| compound | symmetry | theory | remark | result |
|---|---|---|---|---|
| In0.1875Ga0.8125As0.125Sb0.875–Al0.875Ga0.125As0.125Sb0.875 heterointerface, coherently strained to (001)-oriented InP | - | ML-HSE06 + spin-orbit coupling | this method failed a lab check | conduction band lineup (Al0.875Ga0.125As0.125Sb0.875 measured from In0.1875Ga0.8125As0.125Sb0.875) 0.19 eV |
| tetragonal W3Cu2Si4 | I4_1md | ML-PBEsol | - | bulk elastic modulus 232 GPa |
| orthorhombic Ti2Si3 (119) | Fmmm | ML-r2SCAN | - | work function Φ 4.37 eV |
| cubic CaPtBi | F-43m | ML-PBEsol + spin-orbit coupling | - | electrical resistivity at 300 K 31.5 μΩ·cm |
| monoclinic Ca2VO(AsO4)2 | Cc | ML-r2SCAN | - | predicted VBM–CBM gap 1.06 eV |
| non-crystalline Al0.68B0.17Zr0.1Si0.05OxNy (N/(N+O) = 0.4) | - | ML-r²SCAN+rVV10 | a learned potential made the glass | ρ 3.27 g/cm3 |
| monoclinic Ag2MgGeTe2Se2 (30-1) | C2 | ML-r2SCAN | - | specific surface energy 0.35 J/m2 |
| amorphous SiO2/HfO2 with a mixed-oxide dipole layer (75% In, 25% V) | - | ML-r2SCAN | a learned potential made the glass; this method failed a lab check; the HfO2 is largely crystalline | threshold-voltage change (ΔVTH) -0.130 V |
| non-crystalline Ta0.71La0.29O2.21 | - | ML-r²SCAN+rVV10 | a learned potential made the glass | ρ 7.41 g/cm3 |
| rhombohedral Mg2Zr6W3N3 (11-20) | R-3m | ML-PBEsol | - | work function Φ 3.51 eV |
| monoclinic NbNi6Zn5 (100) | P2/m | ML-r2SCAN | - | specific surface energy 1.80 J/m2 |
| trigonal BaAg2VS4 | P-3m1 | ML-r²SCAN, quasi-harmonic to first order | - | r²SCAN orientation-averaged coefficient of linear thermal expansion at 300 K 19.3 10⁻⁶/K |